Approximate values: calculated results with some random noise added.

If approximate HSE06 hybrid DFT is used for Zr on Si's site next to Zr on Si's site in alpha-quartz SiO2 (P3221), the resulting binding energy (positive if they attract) (Fermi level at the valence band's top) is about 0.64 eV.
Here the binding energy (positive if they attract) (F_O(+1) + v_Zn(0) → F_O–v_Zn(+1)) for the F_O-V_Zn associate in wurtzite ZnO (P6₃mc) is given by approximate r2SCAN meta-GGA as 1.09 eV.
With approximate r2SCAN meta-GGA, the binding energy (positive if they attract) (Ga_Zn(+1) + Si_Ga(+1) → Ga_Zn–Si_Ga(+2)) for Ga on Zn's site next to Si on Ga's site in InGaZnO4 (P2/m, an ordered alloy) is 0.05 eV.
If you need the binding energy (positive if they attract) (C_N(0) + C_N(+1) → C_N–C_N(+1)) for the C_N-C_N associate in hexagonal BN, approximate HSE06 hybrid DFT gives 0.51 eV.
We consider the F_O-N_O associate in cubic Y₂O₃, for which the approximate HSE06 hybrid DFT binding energy (positive if they attract) (F_O(+1) + N_O(0) → F_O–N_O(+1)) is 0.02 eV.
If you need the binding energy (positive if they attract) (In_Hf(-1) + Ta_Hf(0) → In_Hf–Ta_Hf(-1)) for the In_Hf-Ta_Hf associate in monoclinic HfO₂, approximate HSE06 hybrid DFT gives 0.42 eV.
What does approximate HSE06 hybrid DFT give for the binding energy (positive if they attract) (N_O(+4) + Sr_La(+1) → N_O–Sr_La(+5)) of the N_O-Sr_La associate in rhombohedral perovskite LaAlO₃ (remark: N_O–Sr_La(+5) may not be converged)? about 1.2 eV.
If approximate HSE06 hybrid DFT is used for the Ca_Hf-N_O associate in monoclinic HfO₂, the resulting binding energy (positive if they attract) (Ca_Hf(-2) + N_O(-1) → Ca_Hf–N_O(-3)) is -0.64 eV.
The approximate HSE06 hybrid DFT value of the binding energy (positive if they attract) (Cu_Zn(0) + H_i(+1) → Cu_Zn–H_i(+1)) for the Cu_Zn-Hᵢ associate in wurtzite ZnO is about 0.5 eV.
If you need the binding energy (positive if they attract) (Fermi level at mid-gap) for the Sn_Ga-Fᵢ associate in wurtzite GaN (P6₃mc) (remark: F_i can rearrange into a lower defect), approximate HSE06 hybrid DFT gives about 0.9 eV.
In the approximate HSE06 hybrid DFT description of the Lu_Hf-V_O associate in monoclinic HfO₂, the binding energy (positive if they attract) (Lu_Hf(-1) + v_O(0) → Lu_Hf–v_O(-1)) is about -0.05 eV.
